Surrogate-model predictions

An arsenic–arsenic defect pair (AsO–AsO) in alpha-alumina was studied in estimated HSE06 hybrid DFT (remark: shallow levels aren't counted), where its transition level above valence band (+4/+3) equals 1.12 eV.
Within ML-predicted HSE06 hybrid DFT, a silicon–beryllium defect pair (SiHf–BeHf) in baddeleyite-type hafnium oxide (remark: shallow levels aren't counted) is found to have a transition level above valence band (+1/0) of 0.76 eV.
Within ML-HSE06 hybrid DFT, a copper–lithium defect pair (Cu$_{i}$–Li$_{Si}$) in α-quartz silica (space group P3$_2$21) (remark: shallow levels aren't counted) is found to have a transition level above valence band (0/-1) of 2.99 eV.
Within ML-estimated HSE06 hybrid DFT, N on O's site next to Y on Zr's site in HfZrO4 (space group Pc) (an ordered alloy) (remark: shallow levels aren't counted) is found to have a transition level above valence band (+4/+3) of 1.25 eV.
Within ML-estimated HSE06 hybrid DFT, a manganese–barium defect pair (MnZr–BaZr) in monoclinic zirconia (space group P2$_1$/c) (remark: shallow levels aren't counted) is found to have a transition level above valence band (-1/-2) of 1.9 eV.
Within estimated HSE06 hybrid DFT, a lithium–molybdenum defect pair (Li$_{i}$–Mo$_{Ga}$) in wurtzite gallium nitride (space group P6$_3$mc) (remark: shallow levels aren't counted) is found to have a transition level above valence band (+1/0) of 3.03 eV.
A sodium–lithium defect pair (Na$_{i}$–Li$_{Ga}$) in β-gallium oxide was studied in estimated HSE06 hybrid DFT (remark: shallow levels aren't counted), where its transition level above valence band (+2/+1) equals 0.61 eV.
Within ML-predicted HSE06 hybrid DFT, a tin–lithium defect pair (SnAl–LiAl) in 2H-aluminum nitride (remark: shallow levels aren't counted) is found to have a transition level above valence band (+2/+1) of 0 eV.